crystal & theory & remark & formation energy per atom [eV atom⁻¹] \\
\hline
amorphous germanium magnesium aluminum oxide (Mg/(Ge+Mg+Al) = 0.34, Al/(Ge+Mg+Al) = 0.15) & ML-r²SCAN & a learned potential made the glass & -2.5 \\
amorphous SiScON (31.4 at.% Si, 3.5 at.% Sc, 59.2 at.% O and 5.9 at.% N) & ML-r²SCAN & a learned potential made the glass & -2.8 \\
amorphous La51S49 oxynitride with 13% N & ML-r²SCAN & a learned potential made the glass & -2.7 \\
amorphous Sb oxynitride with 20% N & ML-r²SCAN & a learned potential made the glass & -1.4 \\
amorphous Sb90La10 oxynitride with 29% N & ML-r²SCAN & a learned potential made the glass & -1.4 \\
amorphous Sb9Ge7Ga4Se80 & ML-r2SCAN+D3 & a learned potential made the glass & -0.1 \\
amorphous silicon strontium magnesium oxide (Sr/(Si+Sr+Mg) = 0.32, Mg/(Si+Sr+Mg) = 0.12) & ML-r²SCAN & a learned potential made the glass & -3.1 \\
amorphous Se-Ge-Te-Ga (22 at.% Ge, 11 at.% Te and 9 at.% Ga, balance Se) & ML-r2SCAN+D3 & a learned potential made the glass & -0.2 \\
amorphous Si63Ta21Al16 oxynitride with 28% N & ML-r²SCAN & a learned potential made the glass & -2.3 \\
amorphous Sb85La15 oxide & ML-r²SCAN & a learned potential made the glass & -2.0 \\
amorphous Se-As-Sb (22 at.% As and 19 at.% Sb, balance Se) & ML-r2SCAN+D3 & a learned potential made the glass & -0.1 \\
amorphous Si31As13S56 & ML-r2SCAN+D3 & a learned potential made the glass & -0.5 \\
amorphous LaMgSiON (17.2 at.% La, 13.7 at.% Mg, 12 at.% Si, 43.9 at.% O and 13.1 at.% N) & ML-r²SCAN & a learned potential made the glass & -2.8 \\
amorphous silicon tantalum magnesium oxide (Ta/(Si+Ta+Mg) = 0.26, Mg/(Si+Ta+Mg) = 0.15) & ML-r²SCAN & a learned potential made the glass & -2.9 \\
amorphous As-Se-Te (27 at.% Se and 23 at.% Te, balance As) & ML-r2SCAN+D3 & a learned potential made the glass & 0.1 \\
amorphous silicon strontium oxide (Sr/(Si+Sr) = 0.36) & ML-r²SCAN & a learned potential made the glass & -3.1 \\
amorphous AlSiON (26.1 at.% Al, 14.7 at.% Si, 40.2 at.% O and 18.9 at.% N) & ML-r²SCAN & a learned potential made the glass & -2.4 \\
amorphous S-As (19 at.% As, balance S) & ML-r2SCAN+D3 & a learned potential made the glass & 0.0 \\
amorphous Te-S-Sb-Ge (24 at.% S, 20 at.% Sb and 6 at.% Ge, balance Te) & ML-r2SCAN+D3 & a learned potential made the glass & 0.0 \\
amorphous TaGeYON (19.1 at.% Ta, 7.5 at.% Ge, 7.5 at.% Y, 49.4 at.% O and 16.5 at.% N) & ML-r²SCAN & a learned potential made the glass & -2.4 \\
amorphous SiScON (30.5 at.% Si, 8.1 at.% Sc, 38.1 at.% O and 23.3 at.% N) & ML-r²SCAN & a learned potential made the glass & -2.3 \\
amorphous S-As-Ga-Se (22 at.% As, 11 at.% Ga and 6 at.% Se, balance S) & ML-r2SCAN+D3 & a learned potential made the glass & -0.2 \\
amorphous aluminum yttrium titanium oxide (Y/(Al+Y+Ti) = 0.21, Ti/(Al+Y+Ti) = 0.19) & ML-r²SCAN & a learned potential made the glass & -3.3 \\
amorphous Se-Ge-Si (38 at.% Ge and 20 at.% Si, balance Se) & ML-r2SCAN+D3 & a learned potential made the glass & -0.1 \\
amorphous As-Se (41 at.% Se, balance As) & ML-r2SCAN+D3 & a learned potential made the glass & 0.0 \\
amorphous C74Mg26 oxynitride with 12% N & ML-r²SCAN & a learned potential made the glass & -2.4 \\
amorphous Si52La33Ti8Sr7 oxide & ML-r²SCAN & a learned potential made the glass & -3.3 \\
amorphous Mg45Si25Al26La4 oxide & ML-r²SCAN & a learned potential made the glass & -3.0 \\
amorphous Te-Ge-Sb (29 at.% Ge and 25 at.% Sb, balance Te) & ML-r2SCAN+D3 & a learned potential made the glass & 0.1 \\
amorphous Ga-Ge-As (27 at.% Ge and 13 at.% As, balance Ga) & ML-r2SCAN+D3 & a learned potential made the glass & -0.3 \\
amorphous Al59Y23Se10La8 oxide & ML-r²SCAN & a learned potential made the glass & -3.2 \\
amorphous SiLaON (26.8 at.% Si, 8.9 at.% La, 58.4 at.% O and 5.8 at.% N) & ML-r²SCAN & a learned potential made the glass & -2.9 \\